Machine-learning estimates, not calculations

diamond cubic Si in Fd-3m, Bi on Si's site next to Pd on Si's site
functional: ML-HSE06
reaction energy gain for Bi_Si(+1) + Pd_Si(-1) → Bi_Si–Pd_Si(0): 0.57 eV

monoclinic ZrO2 in P21/c, one H atom in an interstitial position and substitutional Cu on the Zr site side by side
functional: surrogate HSE06
remark: shallow levels aren't counted
-1/-2 thermodynamic level (from VBM): 2.72 eV

zinc-blende GaP, nearest-neighbor pair of sodium substituting for gallium and aluminum substituting for gallium
functional: ML-HSE06
complex binding energy for total charge 0: 0.13 eV

TiO2 in P42/mnm, vacancy-mediated Fe diffusion, rutile, on Ti's site, paired with a vacancy of Ti, charge -5
functional: ML-predicted HSE06
migration barrier: 1.72 eV

SiC in F-43m, Sc(C) diffusing via V(C) carrying total charge +3, 3C
functional: ML-r2SCAN
migration barrier: 5.68 eV

wurtzite BeO, nearest-neighbour configuration of As at a site normally held by O and the Sr-on-Be substitution
functional: ML-estimated HSE06
binding energy of the -3 complex: 0.45 eV

Ge-I, Na on Ge's site next to interstitial Li
functional: ML-HSE06
binding energy associated with Na_Ge(-3) + Li_i(+1) → Na_Ge–Li_i(-2): 1.07 eV

zinc-blende ZnS, complex of Nb at a Zn site and a H_i interstitial
functional: estimated HSE06
remark: shallow levels aren't counted
(0/-1) level measured from the valence band maximum: 3.09 eV

cubic diamond (C), substitutional Ge on the C site with Sb on the C sublattice as its nearest neighbour
functional: ML-predicted HSE06
remark: shallow levels aren't counted
transition level above valence band (+2/+1): 0.11 eV

cubic GaAs, Be_Ga-K_i pair
functional: ML-HSE06
binding energy (positive if they attract) (Be_Ga(-1) + K_i(+1) → Be_Ga–K_i(0)): 0.37 eV

quartz (SiO2) in P3221, Y atom occupying a Si site next to a N_i interstitial
functional: ML-estimated HSE06
remark: shallow levels aren't counted
energy of the +2/+1 transition below the conduction band bottom: 7.44 eV

bixbyite Sc2O3, +1 state of the interstitial B atom
functional: ML-estimated r2SCAN
migration barrier: 1.63 eV

β-Si3N4, Cr_i defect with substitutional Hf on the Si site as its nearest neighbour
functional: ML-HSE06
remark: shallow levels aren't counted
transition level below conduction band (-1/-2): 0.84 eV

2H-AlN, complex of Mg at an Al site and a Sc atom occupying an Al site
functional: surrogate HSE06
binding energy of the -1 complex: 0 eV

hexagonal La2O3 in P-3m1, complex of a Cl atom at an interstitial site and interstitial N
functional: ML-predicted HSE06
binding energy (positive if they attract) (Fermi level at mid-gap): 0.84 eV

polar orthorhombic HfO2, complex of Mg replacing a Hf atom and an extra, interstitial O atom
functional: surrogate HSE06
association energy for Mg_Hf(-2) + O_i(0) → Mg_Hf–O_i(-2): 0.54 eV